A fitted model's guesses for materials that may not exist (not first-principles results)

Q: What does ML-DFT (r2SCAN) give for Ag4Ta2O7 [P-1]?
A: The bulk modulus B is 88 GPa.

Task: estimate the ML-DFT (r2SCAN) result for Gd2Se3O12 (100) [Pbcn].
Answer: ionization potential (IP) 7.97 eV

Task: estimate the ML-r²SCAN+rVV10 with HSE06 band edges result for Pnma PtSi(011) on F-43m ZnSe(110), fit 2 (remark: this method failed a lab check).
Answer: n-type barrier height 1.00 eV

Q: What does ML-hybrid DFT (HSE06) give for the (010) surface of NaCdF3 [P21/c] (from the bulk band edges)?
A: The ionization potential (IP) is 9.10 eV.

Task: estimate the ML-r²SCAN and r²SCAN+rVV10 result for BiHSe2S6 [Cc].
Answer: high-frequency dielectric constant 6.40

Task: estimate the ML-r²SCAN+U+rVV10 result for Fe2Na2Rb3KCl9F3 [P21] (at T = 300 K).
Answer: phonon thermal conductivity of the isotopically pure crystal 0.46 W m⁻¹ K⁻¹

Task: estimate the ML-r²SCAN with hybrid band edges result for the a-Y0.7Zr0.3O1.41N0.16/GaN interface (remark: a learned potential made the glass; this method failed a lab check).
Answer: electron tunneling barrier 1.35 eV

Q: What does ML-r²SCAN on a learned potential's paths give for O migration by the vacancy mechanism in Rb2UO4 [I4/mmm] (charge: -2, path: the easiest)?
A: The activation barrier for hopping is 0.68 eV.